Estimated by a model fitted to DFT

At the ML-r2SCAN+rVV10 level, orthorhombic Pd₇Se₄(100) grown on t-HfO₂(100) (remark: this method failed a lab check: work of separation) shows an interfacial work of separation of 1.21 J/m^2.

At the ML-r2SCAN+rVV10 level, 3C-Ag(111) grown on cubic titanium cobalt antimonide (100) (remark: this method failed a lab check: work of separation) shows an interfacial work of separation of 1.84 J/m^2.

According to ML-r2SCAN+rVV10, cubic iron(111) grown on indium monoselenide (0001) (P6̄m2) (remark: this method failed a lab check: work of separation) has an interfacial work of separation of 1.49 J/m^2.

At the ML-r2SCAN+rVV10 level, orthorhombic zirconium pentatelluride (010) grown on rhombohedral KErS₂(0001) (remark: this method failed a lab check: work of separation) shows an interfacial work of separation of 0.31 J/m^2.

According to ML-r2SCAN+rVV10, cubic YPd₃(100) grown on cubic copper(I) bromide (110) (remark: this method failed a lab check: work of separation) has an interfacial work of separation of 1.55 J/m^2.

At the ML-r2SCAN+rVV10 level, titanium nitride (001) deposited on yttrium orthovanadate (100) (remark: this method failed a lab check: a work of adhesion's change between two substrates) shows an interfacial work of separation of 1.16 J/m^2.

According to ML-r2SCAN+rVV10, cubic trivanadium silicide (100) grown on tetragonal tin dioxide (100) (remark: this method failed a lab check: work of separation) has an interfacial work of separation of 3.65 J/m^2.

According to ML-r2SCAN+rVV10, Fm-3m Al(110) on Pm-3n Cr3Si(100) has an interfacial work of separation of 3.5 J/m^2.

According to ML-r2SCAN+rVV10, Pt3Sn(111) on TiSi2(001) (C54 structure) (remark: this method has passed no lab check, and failed one on pairs that react) has an interfacial work of separation of 3.69 J/m^2.

At the ML-r2SCAN+rVV10 level, I4/mcm CoSn2(110) on Fm-3m NdTe(100) shows an interfacial work of separation of 1.35 J/m^2.

According to ML-r2SCAN+rVV10, Fm-3m Al(110) on Fm-3m CaS(100) (remark: this method failed a lab check: work of separation) has an interfacial work of separation of 0.62 J/m^2.

At the ML-r2SCAN+rVV10 level, cubic YPt₃(110) grown on cubic indium phosphide (100) (remark: this method failed a lab check: work of separation) shows an interfacial work of separation of 3.48 J/m^2.

At the ML-r2SCAN+rVV10 level, P4/mmm MnPt(001) on Cmcm NbB(010) shows an interfacial work of separation of 4.28 J/m^2.

At the ML-r2SCAN+rVV10 level, hexagonal actinium chloride (101̄0) grown on cubic magnesium sulfide (100) shows an interfacial work of separation of 0.28 J/m^2.

At the ML-r2SCAN+rVV10 level, tetragonal calcium hydride iodide (001) grown on tetragonal bismuth oxychloride (001) shows an interfacial work of separation of 0.32 J/m^2.

At the ML-r2SCAN+rVV10 level, B2 NdHg(110) grown on rhombohedral NaScO₂(101̄1) (remark: this method failed a lab check: work of separation) shows an interfacial work of separation of 1.24 J/m^2.

At the ML-r2SCAN+rVV10 level, CuZn(110) deposited on lithium phosphate (110) (remark: this method failed a lab check: a work of adhesion's change between two substrates) shows an interfacial work of separation of 0.48 J/m^2.

According to ML-r2SCAN+rVV10, cubic indium phosphide (100) grown on tetragonal neodymium oxybromide (001) has an interfacial work of separation of 0.38 J/m^2.

At the ML-r2SCAN+rVV10 level, CsCl-type HoRh(111) grown on cubic copper(I) iodide (111)B (remark: this method failed a lab check: work of separation) shows an interfacial work of separation of 1.62 J/m^2.

According to ML-r2SCAN+rVV10, B1 terbium monotelluride (100) grown on tetragonal Nb₃Si₂(100) has an interfacial work of separation of 1.77 J/m^2.

According to ML-r2SCAN+rVV10, I4/m Hf5Te4(110) on Fm-3m MgS(100) (remark: this method failed a lab check: work of separation) has an interfacial work of separation of 0.77 J/m^2.

At the ML-r2SCAN+rVV10 level, L12 NbRh₃(110) grown on cubic lithium bromide (110) (remark: this method failed a lab check: work of separation) shows an interfacial work of separation of 1.09 J/m^2.

According to ML-r2SCAN+rVV10, I4/mmm Pt2Si(100) on I4/mcm Ta2Si(101) has an interfacial work of separation of 4.01 J/m^2.

At the ML-r2SCAN+rVV10 level, MgCu2-type ScNi₂(111) grown on orthorhombic TlAgTe(001) (remark: this method failed a lab check: work of separation) shows an interfacial work of separation of 2.32 J/m^2.